BaSb₂GaSn in Imm2
functional: ML-r²SCAN
remark: probably metallic, and in good metals electrons carry most of the heat
minimum lattice thermal conductivity: 0.34 W/m·K